Estimated by a model fitted to DFT

alpha-quartz GeO2 (P3121), P on O's site next to interstitial vanadium (V, which isn't a vacancy) | estimated HSE06 (remark: shallow levels aren't counted) | (2+/3+) charge transition level below the CBM 4.15 eV
CaF2 (Fm-3m), Nb on Ca's site next to P on Ca's site | ML-HSE06 (remark: shallow levels aren't counted) | (3+/4+) charge transition level below the CBM 6.63 eV
alpha-Al2O3 (R-3c), Ga on Al's site next to Sn on Al's site | estimated HSE06 (remark: shallow levels aren't counted) | (3−/−) charge transition level below the CBM 0.43 eV
α-quartz silicon dioxide, interstitial hydrogen atom next to a selenium substitutional on oxygen (H_i–Se_O) | ML-estimated HSE06 (remark: shallow levels aren't counted) | (−/+) charge transition level below the CBM 2.72 eV
wurtzite AlN (P63mc), Te on N's site next to interstitial N | estimated HSE06 (remark: shallow levels aren't counted) | (3+/4+) charge transition level below the CBM 5.37 eV
2H-MoS2 (P63/mmc), Ta on Mo's site next to Ti on Mo's site | estimated HSE06 (remark: shallow levels aren't counted) | (3−/2−) charge transition level below the CBM 0.3 eV
4H-silicon carbide, palladium substitutional on silicon next to an arsenic substitutional on silicon (PdSi–AsSi) | estimated HSE06 (remark: shallow levels aren't counted) | (−/0) charge transition level below the CBM 1.14 eV
zinc-blende GaAs (F-43m), In on Ga's site next to interstitial As | estimated HSE06 (remark: shallow levels aren't counted) | (0/+) charge transition level below the CBM 0.6 eV
β-Ga2O3 (C2/m), C on Ga's site next to Hf on Ga's site | ML-estimated HSE06 (remark: shallow levels aren't counted) | (2+/3+) charge transition level below the CBM 4.12 eV
cubic diamond (carbon), substitutional niobium next to substitutional nitrogen (NbC–NC) | ML-estimated HSE06 (remark: shallow levels aren't counted) | (+/2+) charge transition level below the CBM 3.65 eV
wurtzite zinc(II) oxide, interstitial iron atom next to a zinc monovacancy (Fe_i–V_Zn) | surrogate HSE06 (remark: shallow levels aren't counted) | (+/2+) charge transition level below the CBM 2.29 eV
zinc-blende aluminum arsenide (F-43m, no. 216), interstitial hydrogen atom next to an aluminum monovacancy (H_i–V_Al) | ML-HSE06 (remark: shallow levels aren't counted) | (0/+) charge transition level below the CBM 1.88 eV
monoclinic HZO (Pc, no. 7), oxygen monovacancy next to a germanium substitutional on zirconium (VO–GeZr), an ordered alloy | ML-HSE06 (remark: shallow levels aren't counted) | (0/2+) charge transition level below the CBM 2.16 eV
2H-tungsten diselenide, phosphorus substitutional on tungsten next to a hafnium substitutional on tungsten (PW–HfW) | ML-HSE06 (remark: shallow levels aren't counted) | (2−/−) charge transition level below the CBM 0.45 eV
zinc-blende indium(III) phosphide, tungsten substitutional on indium next to a selenium substitutional on phosphorus (WIn–SeP) | ML-HSE06 (remark: shallow levels aren't counted) | (+/2+) charge transition level below the CBM 0.47 eV
HfSiO4 (I41/amd), Be on Hf's site next to Lu on Si's site | ML-predicted HSE06 (remark: shallow levels aren't counted) | (2−/−) charge transition level below the CBM 5.13 eV
m-hafnium dioxide, phosphorus substitutional on hafnium next to antisite hafnium on the oxygen sublattice (PHf–HfO) | ML-estimated HSE06 (remark: shallow levels aren't counted) | (−/0) charge transition level below the CBM 1.79 eV
diamond-cubic Ge (Fd-3m), vanadium (V, which isn't a vacancy) on Ge's site next to interstitial Cl | surrogate HSE06 (remark: shallow levels aren't counted) | (0/2+) charge transition level below the CBM 0.73 eV
zinc-blende SiGe, interstitial oxygen atom next to an interstitial fluorine atom (O_i–F_i), an ordered alloy | ML-HSE06 (remark: shallow levels aren't counted) | (−/+) charge transition level below the CBM 0.71 eV
β-silicon nitride, scandium substitutional on silicon next to an oxygen substitutional on nitrogen (ScSi–ON) | ML-predicted HSE06 (remark: shallow levels aren't counted) | (4−/2−) charge transition level below the CBM 0.06 eV
wurtzite BeO (P63mc), In on Be's site next to Sc on Be's site | ML-HSE06 (remark: shallow levels aren't counted) | (2−/−) charge transition level below the CBM 1.38 eV
zinc-blende ZnSe, molybdenum substitutional on zinc next to a carbon substitutional on selenium (MoZn–CSe) | estimated HSE06 (remark: shallow levels aren't counted) | (0/+) charge transition level below the CBM 2.1 eV
hexagonal lanthanum(III) oxide, interstitial lithium atom next to a boron substitutional on lanthanum (Li_i–B_La) | ML-estimated HSE06 (remark: shallow levels aren't counted) | (+/2+) charge transition level below the CBM 4.59 eV
wurtzite gallium(III) nitride (P63mc, no. 186), chlorine substitutional on nitrogen next to a silver substitutional on gallium (ClN–AgGa) | ML-HSE06 (remark: shallow levels aren't counted) | (+/2+) charge transition level below the CBM 3.18 eV